Machine-learning estimates, not calculations

| compound | symmetry | system | functional | result |
|---|---|---|---|---|
| Al2O3 | C2/m | interstitial nitrogen diffusion, θ-phase, charge +1 | ML-estimated HSE06 | migration enthalpy 1.78 eV |
| silicon | - | nearest-neighbor pair of a lithium atom at an interstitial site and an extra, interstitial copper atom | ML-predicted HSE06 | pair binding energy (Cu_i(0) + Li_i(+1) → Cu_i–Li_i(+1)) 0.2 eV |